Neural-network predictions (not calculations):

Pt5Pd5Ru2 (No. 12) | ML-r²SCAN | electronic density of states at the Fermi level N(E_F) 1.18 per eV per atom
Ni2Co4TeSe7 (No. 12) | ML-r²SCAN | electronic density of states at the Fermi level N(E_F) 0.388 per eV per atom
La2SiTe (No. 123) | ML-r²SCAN | electronic density of states at the Fermi level N(E_F) 0.170 per eV per atom
PtRhTa (No. 63) | ML-r²SCAN | electronic density of states at the Fermi level N(E_F) 0.572 per eV per atom
Au2Pt2IrBeHf (No. 148) | ML-r²SCAN | electronic density of states at the Fermi level N(E_F) 0.357 per eV per atom
Fe2CrMgB4 (No. 47) | ML-r²SCAN | electronic density of states at the Fermi level N(E_F) 0.210 per eV per atom
Ag3Zn3Nb2Ti (No. 156) | ML-r²SCAN | electronic density of states at the Fermi level N(E_F) 0.525 per eV per atom
Pd12VMn6Y3 (No. 74) | ML-r²SCAN | electronic density of states at the Fermi level N(E_F) 0.413 per eV per atom
PtAg2TeSe4 (No. 15) | ML-r²SCAN | electronic density of states at the Fermi level N(E_F) 0.189 per eV per atom
Ge2PdSe4 (No. 11) | ML-r²SCAN | electronic density of states at the Fermi level N(E_F) 0.189 per eV per atom
Sn5BiLa2 (No. 121) | ML-r²SCAN | electronic density of states at the Fermi level N(E_F) 0.516 per eV per atom
LiZn3Ir9Pt3 (Cm) | ML-r²SCAN | electronic density of states at the Fermi level N(E_F) 0.637 per eV per atom